Estimated by a model fitted to DFT

Q: What does estimated r2SCAN+rVV10 give for V₃Si(110) [Pm3̄n] on top of SiGe(110) [F4̄3m] (remark: this method failed a lab check: work of separation)?
A: The work of separation is 4.49 J/m2.